| formula | symmetry | theory | bandgap (r2SCAN, SOC not included) [eV] |
|---|---|---|---|
| rhombohedral K2TlScCl6 | R3 | ML-r2SCAN | 3.83 |
| monoclinic SrSi(PO4)2 | C2/m | ML-r2SCAN | 6.42 |
| monoclinic LaPaS4 | C2/m | ML-r2SCAN | 1.52 |
| trigonal Ra5V3O12F | P3m1 | ML-r2SCAN | 4.40 |
| monoclinic MgBi2F8 | C2/m | ML-r2SCAN | 5.08 |
| cubic Ni(ClO3)2 | I4132 | ML-r2SCAN | 3.16 |
| tetragonal VZnSbO6 | P42nm | ML-r2SCAN | 1.28 |
| monoclinic K2TiF2Cl4 | C2/m | ML-r2SCAN | 2.68 |
| C16H28N10NiO10 | P-1 | ML-r2SCAN | 2.43 |
| Ag2CdSrBr6 | R3 | ML-r2SCAN | 2.18 |
| tetragonal CsRbGeO3 | I422 | ML-r2SCAN | 4.03 |
| orthorhombic BeCdTe2 | Pbcn | ML-r2SCAN | 1.76 |
| monoclinic Sr2CO4 | P21/c | ML-r2SCAN | 5.35 |
| triclinic C18H12CuIN6O2 | P-1 | ML-r2SCAN | 0.97 |
| orthorhombic K2Be(Bi2O4)2 | Pnma | ML-r2SCAN | 2.57 |
| BeInAlS4 | Cmcm | ML-r2SCAN | 1.86 |